Machine-learning estimates, not calculations

Pd(100)/Fe(111) stack; ML-r2SCAN+rVV10; ideal work of separation (W_sep): 3.9 J m-2
SrRuO3(010)/SrNbO3(101) stack; ML-r2SCAN+rVV10; ideal work of separation (W_sep): 4.1 J m-2
P63/mmc La(0001) on P63/mmc Mg(10-10); ML-r2SCAN+rVV10; ideal work of separation (W_sep): 1.7 J m-2
NbP(101)/hexagonal Co(0001) stack; ML-r2SCAN+rVV10; ideal work of separation (W_sep): 3.8 J m-2
NdSe(100)/SrP(10-10) stack; ML-r2SCAN+rVV10 (remark: this method failed a lab check: work of separation); ideal work of separation (W_sep): 1.1 J m-2
SnF3(100)/CaS(100) stack; ML-r2SCAN+rVV10; ideal work of separation (W_sep): 0.6 J m-2
film of CuPd(110) on FeB-type HfSi(210); ML-r2SCAN+rVV10 (remark: this method has passed no lab check, and failed one on pairs that react); separation work: 3.6 J m-2
Fe3Al(100)/LiC(011) stack; ML-r2SCAN+rVV10 (remark: this method failed a lab check: work of separation); ideal work of separation (W_sep): 2 J m-2
P63/mmc PdTe(10-10) on I41md NbP(001); ML-r2SCAN+rVV10; ideal work of separation (W_sep): 2.8 J m-2
Co2FeSi(111)/Ni3Sn4(001) stack; ML-r2SCAN+rVV10; ideal work of separation (W_sep): 3.6 J m-2
Ni3Se2(10-11)/BeTe(110) stack; ML-r2SCAN+rVV10 (remark: this method failed a lab check: work of separation); ideal work of separation (W_sep): 0.4 J m-2
RhF3(01-12)/FeP2(010) stack; ML-r2SCAN+rVV10; ideal work of separation (W_sep): 2.1 J m-2
F-43m GaSb(110) on P42/mnm MgF2(110); ML-r2SCAN+rVV10; ideal work of separation (W_sep): 0.2 J m-2
W2B(101)/Mo2B(001) stack; ML-r2SCAN+rVV10; ideal work of separation (W_sep): 6.1 J m-2
cubic C(100)/ZrS2(0001) stack; ML-r2SCAN+rVV10; ideal work of separation (W_sep): 1.5 J m-2
RhSi(110)/CaAg(001) stack; ML-r2SCAN+rVV10; ideal work of separation (W_sep): 2.1 J m-2
IrGe(011)/IrSi(011) stack; ML-r2SCAN+rVV10; ideal work of separation (W_sep): 3.9 J m-2
Fm-3m Pt(100) on Pm-3n Nb3Ge(110); ML-r2SCAN+rVV10; ideal work of separation (W_sep): 6.1 J m-2
Ir2P(111)/Ta2Si(112) stack; ML-r2SCAN+rVV10; ideal work of separation (W_sep): 4.4 J m-2
Co2MnSi(110)/Rh(110) stack; ML-r2SCAN+rVV10; ideal work of separation (W_sep): 4.7 J m-2
Im-3m Ra(110) on I-42d ZnCN2(110); ML-r2SCAN+rVV10 (remark: this method failed a lab check: work of separation); ideal work of separation (W_sep): 0.9 J m-2
Pt(110)/MgV2O6(001) stack; ML-r2SCAN+rVV10 (remark: this method failed a lab check: work of separation); ideal work of separation (W_sep): 1.2 J m-2
Mo(100)/FeAl3Si2(100) stack; ML-r2SCAN+rVV10; ideal work of separation (W_sep): 4.4 J m-2
film of Fe(110) on M′-fergusonite-type YTaO4(010); ML-r2SCAN+rVV10 (remark: this method failed a lab check: a work of adhesion's change between two substrates); separation work: 1.1 J m-2